Estimates, from a fitted model

compound | ML-estimated ε_0
BeYSiO₅H (P2₁/c), 9.0
Nb₃CaCl₁₇, 6.1
TmTaO₄ (thulium orthotantalate), 16.8
AlSe (aluminium monoselenide), 8.4
Nd₂Ba₂Se₃O₂, 17.6
Sr₃As₂Ni₂Se₂O₁₄, 9.2
HgNbSe₂O₇, 27.5
PdBa₄O₆, 16.7